# Neural-network predictions for real and hypothetical materials (not simulated directly)

Compound & Space group & Functional & Cohesive energy (E_coh) [eV per atom] \\
\hline
monoclinic MgHf3Zr2N6 & C2/m & ML-r2SCAN & 6.92 \\
tetragonal Ni2Rh5Pt & I4/mmm & ML-r2SCAN & 5.28 \\
monoclinic MnRhTiS4 & Cm & ML-r2SCAN & 4.67 \\
orthorhombic Hf5Si4 & Pnma & ML-r2SCAN & 6.48 \\
tetragonal Li8Hf3Ir2Pt6Au3 & P4/mmm & ML-r2SCAN & 4.91 \\
trigonal Sc4Ta16N15O5 & P-31m & ML-r2SCAN & 7.47 \\
trigonal LaIn4Au8 & P-3m1 & ML-r2SCAN & 3.49 \\
Si5Ag & C2/m & ML-r2SCAN & 4.16 \\
monoclinic C18H15IO2S & P21 & ML-r2SCAN+rVV10 & 5.05 \\
tetragonal C5H12AlLa & P41212 & ML-r2SCAN+rVV10 & 4.20 \\
triclinic C7H9NO6Se & P-1 & ML-r2SCAN+rVV10 & 4.64 \\
trigonal NiRhZn & P-3m1 & ML-r2SCAN & 4.08 \\